Surrogate-model predictions:

We ran ML-DFT (r2SCAN) on La and Te on each other's sites in La3BiNTe (P21/m) (charge: 0) and found that its formation energy of a pair of neighbouring anti-site defects is 4.73 eV.